Estimates, from a fitted model

Each compound, then its ML-estimated fundamental band gap [eV]
BaFeHBr4 3.00
Ca2Ge0.2Si0.8 1.23
Ta2Rb3FTe11 0.87
Rh0.85Nb0.15S1.92 0.75
Nb2MgNi3O9 2.83
DyO6Y3 5.35
BaLi1.98Ag0.02SnS4 (I-42m) 3.07
Ba3Al2Ge6O18 5.09